According to ML-r2SCAN, monoclinic YMg$_{3}$BeB$_{15}$ (Pm) has a formation energy of -0.21 eV/atom.
According to ML-r²SCAN+rVV10 with HSE06 band edges, P4/mmm FePt(101) on Fd-3m Si(110) (remark: this method failed a lab check) has an electron barrier of 0.61 eV.
At the ML-r²SCAN+rVV10 level, the (0001) surface of Co4Pd (R-3m) shows a work function of 4.82 eV.
At the ML-HSE06 + SOC level, the interface of Cd$_{x}$Mg$_{1-x}$Te (x = 0.625) with Hg$_{0.6875}$Zn$_{0.3125}$Se$_{0.0625}$Te$_{0.9375}$, coherently strained to (001)-oriented CdTe (remark: this method failed a lab check) shows an electron barrier from the first layer into the second of -1.11 eV.
According to ML-r2SCAN, V$_\text{In}^{0}$ in triclinic In$_{6}$W$_{3}$C$_{2}$N$_{14}$ (P1) (In-rich chemical potentials) has a formation energy of 0.42 eV.
According to ML-r2SCAN, monoclinic PbSiO$_{4}$ (P2/c) has a formation energy of -1.87 eV/atom.
According to ML-r²SCAN+rVV10 with HSE06 band edges, a NiSi$_{2}$(111) [Fm-3m]/CdCN$_{2}$(01-12) [R-3m] Schottky contact (remark: this method failed a lab check) has an electron barrier of 1.65 eV.
According to ML-HSE06, a (011) slab of orthorhombic ErSbTe$_{3}$ (Pnma) (from the bulk band edges) (remark: 4f levels left out) has an ionization energy of 5.13 eV.
According to ML-r2SCAN, monoclinic CuSn$_{2}$AsTe$_{2}$ (C2/c) has a formation energy of -0.11 eV/atom.
At the ML model of a dielectric-dependent hybrid + SOC level, the interface of SrZr$_{x}$Sn$_{1-x}$O$_{3}$ (x = 0.75) with BaZrO$_{3}$, coherently strained to (001)-oriented SrTiO$_{3}$ (remark: this method failed a lab check) shows an electron barrier from the first layer into the second of -1.03 eV.
At the ML-HSE06 + SOC level, the interface of Mg$_{x}$Zn$_{1-x}$O (x = 0.375) with In$_{0.1875}$Al$_{0.1875}$Ga$_{0.625}$N, coherently strained to (0001)-oriented AlN (remark: this method failed a lab check) shows a hole barrier from the first layer into the second of -0.38 eV.
According to ML-HSE06 + SOC, AlAs/Hg0.3125Zn0.6875S0.375Se0.625 on GaAs(001) (remark: this method failed a lab check) has a hole barrier from the first layer into the second of 0.28 eV.